| compound | symmetry | system | theory | remark | donor level (+1/0) above E$_{v}$ [eV] |
|---|---|---|---|---|---|
| Sr$_{7}$GeN$_{6}$ | Pbcn | Ho atom occupying a Sr lattice site | ML-r²SCAN with HSE06 band edges | further charges may be stable; 4f levels left out | 2.20 |
| Li3Y2ScS6 | C2/m | Li vacancy | ML-r²SCAN with HSE06 band edges | further charges may be stable | 0.25 |
| KSi$_{8}$As$_{3}$ | P2$_{1}$/m | As-site vacancy | ML-HSE | further charges may be stable | 0.42 |
| BaP$_{10}$ | Cmc2$_{1}$ | C atom occupying a P lattice site | ML-HSE | further charges may be stable | 0.16 |
| SnIn$_{2}$O$_{5}$ | Cmcm | Cl atom occupying an O lattice site | ML-HSE | further charges may be stable | 2.89 |
| Pb7ZrO16 | P1 | Sn on Zr's site | ML-HSE | further charges may be stable | 0.26 |
| PtS2 | R-3m | interstitial H | ML-r²SCAN+rVV10 with HSE06 band edges | further charges may be stable | 1.27 |
| GaBTe$_{3}$ | Cc | Te self-interstitial | ML-r²SCAN+rVV10 with HSE06 band edges | further charges may be stable | 0.22 |
| Be$_{3}$Ca$_{2}$Li$_{5}$As$_{5}$ | R3c | antisite Be on the Li sublattice | ML-HSE | further charges may be stable | 1.38 |
| InSbO4 | P21/c | Te on Sb's site | ML-HSE | further charges may be stable | 2.71 |
| TiAl$_{2}$O$_{5}$ | Cmcm | Nd atom occupying an O lattice site | ML-HSE | further charges may be stable; 4f levels left out | 3.94 |
| GaAl3Sb4 | Pc | Sb on Al's site | ML-r²SCAN with HSE06 band edges | further charges may be stable | 0.86 |
| CdCu$_{2}$GeSe$_{2}$S$_{2}$ | C2 | Zn atom occupying a Cd lattice site | ML-HSE | further charges may be stable | 0.01 |
| InMgAgS$_{3}$ | Cm | Ag-site vacancy | ML-DD-RSH-CAM | further charges may be stable | 0.11 |
| ordered Sn$_{0.75}$Ge$_{0.25}$O$_{2}$ | Immm | As atom occupying a Ge lattice site | ML-HSE | further charges may be stable | 2.88 |
| Mg3SiPN5 | P1 | interstitial N | ML-HSE | further charges may be stable | 1.18 |
| KC$_{3}$O$_{4}$N$_{3}$ | C2/m | F atom occupying an O lattice site | ML-HSE | further charges may be stable | 0.41 |
| ordered In$_{0.5}$Al$_{0.5}$N | Pna2$_{1}$ | P atom occupying a N lattice site | ML-HSE | further charges may be stable | 0.69 |
| Mg4Nb2O9 | P-3c1 | O vacancy | ML-HSE | further charges may be stable | 3.79 |
| Pd$_{4}$Sr$_{4}$O$_{11}$ | P1 | Pd self-interstitial | ML-r²SCAN with HSE06 band edges | further charges may be stable | 1.33 |
| RhSb2 | P21/c | As on Sb's site | ML-r²SCAN with HSE06 band edges | further charges may be stable | 0.01 |
| ordered CdSe$_{0.25}$S$_{0.75}$ | Pmn2$_{1}$ | Se self-interstitial | ML-r²SCAN+rVV10 with HSE06 band edges | further charges may be stable | 0.57 |
| ZnMn$_{3}$S$_{2}$O$_{2}$ | Pmc2$_{1}$ | H at an interstitial site | ML-r²SCAN+rVV10 with HSE06 band edges | further charges may be stable | 1.77 |
| ordered Ga$_{0.5}$In$_{0.5}$P | I$\bar{4}$2d | antisite P on the In sublattice | ML-r²SCAN+rVV10 with HSE06 band edges | further charges may be stable | 1.12 |